At the ML-r2SCAN with HSE06 band edges level, an O self-interstitial (O_i) in zircon-type terbium vanadate (remark: further charges may be stable; 4f levels left out) shows an E(0/−1) - E_VBM of 2.99 eV.
At the ML-r2SCAN with HSE06 band edges level, Al substituting for Si (AlSi) in orthorhombic copper zinc silicon sulfide (remark: further charges may be stable) shows an E(0/−1) - E_VBM of 0.14 eV.
At the ML-DD-RSH-CAM level, N on the C site (NC) in monoclinic C22H14BrN3 (No. 9) (remark: further charges may be stable) shows an E(0/−1) - E_VBM of 2.80 eV.
According to ML-r2SCAN with HSE06 band edges, Ca substituting for Y (CaY) in hexagonal YF3 (yttrium fluoride) (No. 176) (remark: further charges may be stable) has an E(0/−1) - E_VBM of 2.63 eV.
At the ML-r2SCAN+rVV10 with HSE06 band edges level, H vacancy in Cu(C4H4N2)(OCN) (P21) (remark: further charges may be stable) shows an E(0/−1) - E_VBM of 1.29 eV.
According to ML-r2SCAN+rVV10 with HSE06 band edges, Bi on the Se site (BiSe) in monoclinic YBi3Se6 (No. 11) (remark: further charges may be stable) has an E(0/−1) - E_VBM of 0.27 eV.
According to ML-r2SCAN with HSE06 band edges, an O self-interstitial (O_i) in tetragonal Ba3Sr2Sn5As10O40 (No. 79) (remark: further charges may be stable) has an E(0/−1) - E_VBM of 2.70 eV.
At the ML-DFT-HSE06 level, samarium at the palladium position in PdGeO4 (C2/m, no. 12) (remark: further charges may be stable; 4f levels left out) shows an E(0/−1) - E_VBM of 1.16 eV.
At the ML-DFT-HSE06 level, B substituting for Sn (BSn) in trigonal Sn3W4S11 (No. 143) (remark: further charges may be stable) shows an E(0/−1) - E_VBM of 0.75 eV.
At the ML-DFT-HSE06 level, F vacancy in ScIrF6 (R-3) (remark: further charges may be stable) shows an E(0/−1) - E_VBM of 2.48 eV.
At the ML-r2SCAN with HSE06 band edges level, Cr on the Al site (CrAl) in triclinic Na3Ac4Al6CrO18 (No. 1) (remark: further charges may be stable) shows an E(0/−1) - E_VBM of 4.18 eV.
At the ML-r2SCAN+rVV10 with HSE06 band edges level, a vacant Ga site (VGa) in tetragonal Ga2TeSe4 (No. 87) (remark: further charges may be stable) shows an E(0/−1) - E_VBM of 0.32 eV.
At the ML-DFT-HSE06 level, a vacant O site (VO) in hexagonal Ba4Ta2O9 (No. 176) (remark: further charges may be stable) shows an E(0/−1) - E_VBM of 5.19 eV.
At the ML-DD-RSH-CAM level, I substituting for Se (ISe) in tetragonal Cu2GaAlSe4 (No. 121) (remark: further charges may be stable) shows an E(0/−1) - E_VBM of 1.91 eV.
According to ML-DFT-HSE06, Fe substituting for Ti (FeTi) in orthorhombic TiO2 (titanium dioxide) (No. 19) (remark: further charges may be stable) has an E(0/−1) - E_VBM of 1.04 eV.
At the ML-r2SCAN with HSE06 band edges level, a F self-interstitial (F_i) in triclinic Cs3Be2ZnSnF12 (No. 1) (remark: further charges may be stable) shows an E(0/−1) - E_VBM of 1.39 eV.
At the ML-DD-RSH-CAM level, Al substituting for Si (AlSi) in orthorhombic RbNa2YSi6O15 (No. 74) (remark: further charges may be stable) shows an E(0/−1) - E_VBM of 3.61 eV.
According to ML-r2SCAN+rVV10 with HSE06 band edges, a P self-interstitial (P_i) in monoclinic Ba3B2P4 (No. 15) (remark: further charges may be stable) has an E(0/−1) - E_VBM of 0.81 eV.
At the ML-r2SCAN with HSE06 band edges level, a vacant As site (VAs) in rhombohedral CdAl4As4Se (No. 160) (remark: further charges may be stable) shows an E(0/−1) - E_VBM of 1.51 eV.
According to ML-PBE0, Dy substituting for Zr (DyZr) in zircon-type ZrSiO4 (remark: further charges may be stable; 4f levels left out) has an E(0/−1) - E_VBM of 0.73 eV.
At the ML-r2SCAN with HSE06 band edges level, Fe substituting for Mg (FeMg) in orthorhombic SrMgF4 (strontium magnesium fluoride) (No. 36) (remark: further charges may be stable) shows an E(0/−1) - E_VBM of 7.91 eV.
At the ML-DFT-HSE06 level, Mg substituting for Al (MgAl) in monoclinic Al4SnSe7 (No. 7) (remark: further charges may be stable) shows an E(0/−1) - E_VBM of 0.63 eV.
According to ML-DFT-HSE06, Li on Sn's site in MgSn(BO3)2 (R-3) (remark: further charges may be stable) has an E(0/−1) - E_VBM of 1.39 eV.
At the ML-DD-RSH-CAM level, Cu on Y's site in Y3AlVS7 (P63) (remark: further charges may be stable) shows an E(0/−1) - E_VBM of 0.78 eV.